Estimates for ideal, clean interfaces

With estimated r2SCAN+rVV10, we obtain for Pnma ZrPtGe(100) on Fm-3m ThGe(100) a work of separation (WoS) of 2.53 J/m². With estimated r2SCAN+rVV10, we obtain for Pm-3m YZn(100) on Fd-3m Si(100) (remark: this method failed a lab check: work of separation) a work of separation (WoS) of 2.83 J/m². With estimated r2SCAN+rVV10, we obtain for Ce(111) on N-ended Ti3AlN(111) (antiperovskite structure) (remark: this method has passed no lab check, and failed one on pairs that react) an interfacial cleavage energy of 3 J/m². Calculations on Hf(0001) on TiSi-ended Ti5Si3(0001) (Mn5Si3 structure) with estimated r2SCAN+rVV10 (remark: this method has passed no lab check, and failed one on pairs that react) yield an interfacial cleavage energy of 3.69 J/m². With estimated r2SCAN+rVV10, we obtain for the TaAs2(10-1) [C2/m]/TiO2(110) [P42/mnm] interface (remark: this method failed a lab check: work of separation) a work of separation (WoS) of 0.43 J/m². With estimated r2SCAN+rVV10, we obtain for the IrGe(101) [Pnma]/Ag2BaSnSe4(010) [I222] interface (remark: this method failed a lab check: work of separation) a work of separation (WoS) of 1.26 J/m². With estimated r2SCAN+rVV10, we obtain for C2/m Ni3Sn4(100) on P-62m TaN(10-10) a work of separation (WoS) of 3.86 J/m². With estimated r2SCAN+rVV10, we obtain for P-3m1 HfS2(0001) on R-3m RbPrSe2(0001) a work of separation (WoS) of 0.32 J/m². With estimated r2SCAN+rVV10, we obtain for the CdSe(110) [F-43m]/CuInS2(101) [I-42d] interface a work of separation (WoS) of 0.74 J/m². Calculations on the interface between Cu3Au(111) and BaWO4(001) with estimated r2SCAN+rVV10 (remark: this method failed a lab check: a work of adhesion's change between two substrates) yield an interfacial cleavage energy of 0.58 J/m². Calculations on P-3m1 Ni2In3(01-11) on P63/mcm Y5Ge3(10-10) with estimated r2SCAN+rVV10 yield a work of separation (WoS) of 2.13 J/m². With estimated r2SCAN+rVV10, we obtain for P63/mmc PtSn(10-10) on Cmcm CrB(111) a work of separation (WoS) of 1.88 J/m².